# Approximate values from a learned model for real and hypothetical materials

Ca₄RuPd₃ (Pmm2); ML-r2SCAN meta-GGA; Im ε_inter at ħω = 5 eV: 4.22